A fitted model's guesses (not first-principles results)

crystal  space group  case  method  remark  result
Zn₄Ni₄Mo₃N₂  P4₁32, cubic  -  ML-r²SCAN  -  predicted band-gap energy 0.00 eV
Sr2Li2Ca3Y2Sb6  P63/mmc  neutral Sr vacancy, Sr-rich  ML-r2SCAN+rVV10  -  formation energy 3.42 eV
Cd₃MgS₄  P4̄2m, tetragonal  carriers: both  ML-HSE06 with spin-orbit coupling where it matters, averaged at 300 K  -  ⟨mh*⟩ (HSE06) 1.05 mₑ
In₀.₁₈₇₅Al₀.₆₈₇₅Ga₀.₁₂₅N/In₀.₁₈₇₅Al₀.₃₇₅Ga₀.₄₃₇₅N heterostructure on a (0001) GaN substrate  -  -  ML-HSE06 + spin-orbit coupling  this method failed a lab check  valence band step from In₀.₁₈₇₅Al₀.₃₇₅Ga₀.₄₃₇₅N to In₀.₁₈₇₅Al₀.₆₈₇₅Ga₀.₁₂₅N -0.22 eV
SnO2-terminated BaSnO₃(001) with a Ni(111) overlayer  -  -  ML-r2SCAN+rVV10 with HSE06 band edges  -  Schottky barrier to the conduction band 0.05 eV
Hf₉TiSnO₂₁  P1̄, triclinic  -  ML-HSE  -  predicted band-gap energy 2.46 eV
calcium metavanadate  P3̄, trigonal  at a temperature of 300 K  ML-r2SCAN+U  -  lattice thermal conductivity κ_pure of isotopically pure material 4.4 W/mK
YGaO₃  Pnma, orthorhombic  Mg_{Y} center, under the most favorable growth conditions for the defect  ML-r2SCAN with HSE06 band edges  further charges may be stable  formation energy ΔEf with the Fermi level at the center of the bandgap 0.51 eV
Ti2Co6C  Fm-3m  -  ML-r²SCAN  -  shear modulus G 117 GPa
Ag₂CuPdF₆  P1̄, triclinic  -  ML-r2SCAN+U  -  ΔHf -1.43 eV atom⁻¹
Ba₂HfAg₄F₁₅(010) slab  Cc, monoclinic  from the bulk band edges  ML-HSE  -  VBM depth below vacuum 7.74 eV
BaGa2Se4  P4/nbm  -  ML-r2SCAN+rVV10  -  electron effective mass 0.33 mₑ
Y₁₁Pd₄Al₉  Cmmm, orthorhombic  -  ML-r²SCAN  -  ΔHf -0.65 eV atom⁻¹
CoSi2 on InGaAs2(110)  -  -  ML-r²SCAN  -  γ_int 1.49 J m⁻²
VB₂ contact on InGaP₂(001)  -  -  ML-r2SCAN with HSE06 band edges  this method failed a lab check  Schottky barrier to the conduction band 0.76 eV
melt-quenched amorphous Si₂₀Y₁₂.₃Ta₆.₂O₃₆.₉N₂₄.₆  -  -  ML-r²SCAN  a learned potential made the glass  predicted gap with tail states 2.88 eV
MgS(100)/RbAlF₄(001)  -  -  ML-r2SCAN+rVV10 with HSE06 band edges  -  valence band step from RbAlF₄ to MgS 1.33 eV
melt-quenched amorphous Lu₄₄.₃Mg₂.₈O₂₀.₁N₃₂.₈  -  -  ML-r²SCAN  a learned potential made the glass  DC dielectric constant 18.4
NiAl(110) on Ga2O3(11−20) (corundum structure)  -  -  ML-r2SCAN+rVV10 with HSE06 band edges  -  Schottky barrier to the conduction band 0.46 eV
Ga₄SnAs₂Te  I4̄, tetragonal  -  ML-r²SCAN  -  ε∞ (r2SCAN) 14.5
Y2In2Ge  Cmcm  -  ML-r²SCAN  -  unscreened plasma frequency 3.20 eV
Ag₂CaSb  Cmcm, orthorhombic  -  ML-r²SCAN  -  shear modulus G 25.4 GPa
MgPa₆Zn₂S₁₂O₆(110) slab  C2/c, monoclinic  -  ML-r²SCAN  -  VBM depth below vacuum 6.28 eV
melt-quenched amorphous germanium-arsenic-antimony-tellurium (17 at.% Ge, 5 at.% As, 7 at.% Sb and 71 at.% Te)  -  -  an ML model of a learned potential  -  ρ 5.50 g/cc
Sr3(PO4)2  C2/c  (010) surface, from the bulk band edges  ML-r²SCAN  -  VBM depth below vacuum 5.70 eV
Cu6NbVS8  P-4m2  -  ML-r²SCAN  -  high-frequency relative permittivity 6.38
Sr₃CdSb₂O₉  C2/c, monoclinic  -  ML-r²SCAN  -  high-frequency relative permittivity 3.80
SrLa₃Se₄  P6₃/mmc, hexagonal  Sr hopping between interstitial positions, path: the easiest  ML-r2SCAN+rVV10 on a learned potential's paths  -  barrier height for migration 0.80 eV
Mn4Te5  I4/m  -  ML-r²SCAN  without LO-TO splitting  top zone-centre optical mode 183 cm^-1
SrSc2O4  Pnma  -  ML-r2SCAN, quasi-harmonic to first order  -  mean linear thermal expansion coefficient at 300 K from r2SCAN 9.4 ×10⁻⁶ K⁻¹
HSrBrF₂  P2₁/m, monoclinic  -  ML-r²SCAN  -  predicted band-gap energy 5.31 eV
PrDyGa₂O₆(100) slab  Cc, monoclinic  from the bulk band edges  ML-r²SCAN  4f levels left out  VBM depth below vacuum 6.72 eV